A fitted model's guesses for possibly hypothetical materials.

Q: What does ML-r2SCAN with HSE06 band edges give for O-terminated diamond (111) contacted by V3Sn (remark: this method failed a lab check)?
A: The electron barrier height is 3.20 eV.

Task: estimate the ML-r2SCAN with HSE06 band edges result for β-Ga2O3 (001) contacted by Ba (remark: this method failed a lab check).
Answer: electron barrier height -0.17 eV

Task: estimate the ML-r2SCAN with HSE06 band edges result for Ta2C on β-Ga2O3(-201) (remark: this method failed a lab check).
Answer: electron barrier height -0.21 eV

Task: estimate the ML-r2SCAN with HSE06 band edges result for Cd2SeTe (110) contacted by Pt3Ga (remark: this method failed a lab check).
Answer: electron barrier height 0.03 eV

Task: estimate the ML-r2SCAN with HSE06 band edges result for AlGaN2 (0001) contacted by Er (remark: this method failed a lab check; 4f levels left out).
Answer: electron barrier height 1.21 eV

Task: estimate the ML-r2SCAN with HSE06 band edges result for Si (001) contacted by Sc5Si3, with interfacial Y (remark: this method failed a lab check).
Answer: electron barrier height 0.14 eV

Q: What does ML-r2SCAN with HSE06 band edges give for Ti3AlC2 on β-Ga2O3(100) (remark: this method failed a lab check)?
A: The electron barrier height is 0.02 eV.

Task: estimate the ML-r2SCAN with HSE06 band edges result for LaCu2 on 4H-SiC(0001) (remark: this method failed a lab check).
Answer: electron barrier height 1.24 eV

Task: estimate the ML-r2SCAN with HSE06 band edges result for AlN (0001) contacted by TiZn3 (remark: this method failed a lab check).
Answer: electron barrier height 2.63 eV

Task: estimate the ML-r2SCAN with HSE06 band edges result for CdS (0001) contacted by ZrVSi (remark: this method failed a lab check).
Answer: electron barrier height -0.35 eV

Q: What does ML-r2SCAN with HSE06 band edges give for 4H-SiC (0001) contacted by ScCo (remark: this method failed a lab check)?
A: The electron barrier height is 1.26 eV.

Task: estimate the ML-r2SCAN with HSE06 band edges result for GaN (10-10) contacted by W (remark: this method failed a lab check).
Answer: electron barrier height 0.82 eV